Surrogate-model predictions

AuSn4 (010)/δ-NbN (100) interface by ML-predicted r2SCAN+rVV10 -> ideal work of separation (W_sep) 1.08 J/m²